Estimates for ideal, clean interfaces

Crystal & Functional & Remark & Ideal work of separation [J/m2] \\
\hline
orthorhombic LaRh (001)/tetragonal BaTiO3 (110) junction & ML-estimated r²SCAN+rVV10 & this method failed a lab check: work of separation & 1.79 \\
P4/mmm PdHg(111) on Pnnm PtGe2(110) & ML-estimated r²SCAN+rVV10 & - & 2.25 \\